Learned estimates of DFT results for known or invented materials (not calculations)

ML-HSE06 + spin-orbit coupling run on In0.5Al0.4375Ga0.0625As/AlAs0.5Sb0.5 interface on a (110) InP substrate (remark: this method failed a lab check) finished: valence band offset Ev(In0.5Al0.4375Ga0.0625As) − Ev(AlAs0.5Sb0.5) = -0.2 eV
ML-r2SCAN+rVV10 run on Rb2WS4 in Pnma (remark: without LO-TO splitting) finished: top zone-centre optical mode = 502 cm^-1
ML-r2SCAN+rVV10 with HSE06 band edges run on Cr(110) bonded to pseudobrookite-structured Ta3N5(011) finished: φBn = 0.1 eV
ML-r2SCAN+rVV10 with HSE06 band edges run on Ir(001) bonded to C(001) (diamond type) finished: φBn = 4.5 eV
ML-r2SCAN with HSE06 band edges run on MnP4 in P-1, substitutional In on the P site, under the most favorable growth conditions for the defect (remark: further charges may be stable) finished: ΔHf (EF = E_VBM + Eg/2) = 2.4 eV
ML-HSE06 run on AuGdP2S6 in P-1 finished: predicted VBM–CBM gap = 2.5 eV
ML-r2SCAN+rVV10 run on single-layer GaTe supported on Os(10-10) finished: unrelaxed work of adhesion = 1.6 J m-2
ML-r2SCAN run on Zr2TaN3 in P63/mmc finished: average linear thermal expansivity at T = 300 K = 6 ppm/°C
an ML model of a dielectric-dependent hybrid + spin-orbit coupling run on β-Al1.5In0.5O3/β-Al0.5In0.25Ga1.25O3 on β-Al0.75In0.25GaO3(010) (remark: this method failed a lab check) finished: conduction band offset Ec(β-Al0.5In0.25Ga1.25O3) − Ec(β-Al1.5In0.5O3) = -0.6 eV
ML-r2SCAN+rVV10 with HSE06 band edges run on Pnma Pt3Ge2(001)/P63/mmc MoS2(0001) (remark: this method failed a lab check) finished: φBn = 0.6 eV
ML-r2SCAN run on Sr2In6Sn(10-12) slab in P-3m1 finished: work function = 3.6 eV
ML-r2SCAN run on largely disordered TaFe on amorphous ZrO2 with 4.5 O/nm² between them (remark: a learned potential made the glass; this method failed a lab check) finished: effective metal work function = 4.0 eV